Neither calculated nor measured, every value below is a machine-learned model's estimate of what the named method would find. Some random noise has been added.

The table lists the ML-HSE06 pairwise binding energy for one H atom in an interstitial position and the Ru interstitial side by side in 3C-SiC (remark: all defects neutral) as 1.7 eV.
Our ML-HSE06 estimate of the neutral-pair binding energy for substitutional vanadium on the C site and Mn on a host lattice site side by side in C is 4.9 eV.
For a system consisting of a single Au interstitial immediately neighbouring Cd substituting for B in cubic BN (remark: all defects neutral), the ML-HSE06 pair binding energy is 3.0 eV.
The ML-HSE06 result for the pair binding strength (energy by which the neutral pair lies below its separate neutral constituents) of the nearest-neighbour configuration of the Co interstitial and Y on the Sn sublattice in litharge-type SnO is 0.3 eV.
The entry for the nearest-neighbour pair of substitutional Ba on the Cd site and one Cr atom in an interstitial position in CdTe (remark: all defects neutral) records the ML-HSE06 pair binding energy as 0.8 eV.
In this work, the pairing energy (isolated neutral defects minus neutral pair, positive if bound) for a defect pair in ZnO (P63mc) with the C_i defect next to the As_Zn substitutional defect at the ML-HSE06 level is about 1.8 eV.
In the case of wurtzite ZnO with one Y atom in place of a host Zn atom sitting right next to La substituting for Zn (remark: all defects neutral), the pair binding energy from ML-HSE06 is 0.2 eV.
Property: pair stabilization energy (energy saved by combining two neutral defects into a neutral complex); system: the defect formed when the P vacancy captures the Ru_i defect in InP (F-43m); ML-HSE06 value: 2.6 eV.
ML-HSE06 predicts the pair binding energy for Si substituting for O next to Cd on the In sublattice in bixbyite In2O3 (remark: all defects neutral) to be 2.2 eV.
The entry for the Ti interstitial adjacent to P on the Sb sublattice in zinc-blende GaSb records the ML-HSE06 neutral-state binding energy as 0.7 eV.
As for zinc-blende ZnSe containing Au at a site normally held by Zn and the V_Zn defect as nearest neighbours, the pair dissociation energy (energy needed to split the neutral pair into isolated neutral defects) with ML-HSE06 comes out at -0.2 eV.
The ML-HSE06 result for the binding energy of a pair of adjacent defects in monolayer MoTe2 comprising a vacancy on the Te sublattice and the Si_Mo substitutional defect (remark: all defects neutral) is about 1.6 eV.
